Neural-network predictions for possibly hypothetical materials:

crystal & functional & remark & result \\
\hline
a-SiScON (34.4 at.% Si, 2.6 at.% Sc, 43.5 at.% O and 19.5 at.% N) & ML-HSE06 & a learned potential made the glass & predicted gap with tail states 4.4 eV \\
a-As-Se-Te-Ge (26 at.% Se, 10 at.% Te and 8 at.% Ge, balance As) & ML-r2SCAN+D3 & a learned potential made the glass & predicted gap without tail states 1.4 eV \\